Estimated by a model fitted to DFT

According to ML-estimated r2SCAN+rVV10, Pm-3m ZrIr3(100) on I4/mmm VNi3(001) has a separation work of 6.21 J/m2. According to ML-estimated r2SCAN+rVV10, FeAl6(001) deposited on GeSe(100) (remark: this method failed a lab check: work of separation) has a separation work of 1.37 J/m2. According to ML-estimated r2SCAN+rVV10, LaZn5(0001) deposited on CdAs2(100) (remark: this method failed a lab check: work of separation) has a separation work of 1.48 J/m2. At the ML-estimated r2SCAN+rVV10 level, La2TiO5(001) deposited on SrWO4(001) shows a separation work of 1.16 J/m2. At the ML-estimated r2SCAN+rVV10 level, Hf3Te2(001) deposited on HfGe2(021) shows a separation work of 0.47 J/m2. According to ML-estimated r2SCAN+rVV10, Zr9S2(001) deposited on TiN(100) has a separation work of 2.79 J/m2. According to ML-estimated r2SCAN+rVV10, Co2FeGa(111) deposited on tetragonal YSi2(001) has a separation work of 4.65 J/m2. At the ML-estimated r2SCAN+rVV10 level, the interface between Au(001) and ZnWO4(010) (remark: this method failed a lab check: a work of adhesion's change between two substrates) shows an ideal work of separation (W_sep) of 0.61 J/m2. At the ML-estimated r2SCAN+rVV10 level, Ag(100) deposited on Hg3S2Cl2(100) (remark: this method failed a lab check: work of separation) shows a separation work of 1.19 J/m2. According to ML-estimated r2SCAN+rVV10, CuAu(110) deposited on ZrGeO4(112) (remark: this method failed a lab check: work of separation) has a separation work of 1.31 J/m2. At the ML-estimated r2SCAN+rVV10 level, NiGe(001) deposited on Mo5Si3(100) shows a separation work of 3.55 J/m2. At the ML-estimated r2SCAN+rVV10 level, YGe3(021) deposited on PaIr3(110) shows a separation work of 3.93 J/m2.